{"formula": "Al2Cs2STe3", "sg": "C2", "case": "missing S atom (VS)", "xc": "ML-DD-RSH-CAM", "remark": "further charges may be stable", "(-/0) acceptor level below the conduction band [eV]": 0.54}
{"formula": "As4Ba2Sr3", "sg": "P2_1/c", "case": "O substituting for As (OAs)", "xc": "ML-r2SCAN+rVV10 with HSE06 band edges", "remark": "further charges may be stable", "(-/0) acceptor level below the conduction band [eV]": 0.39}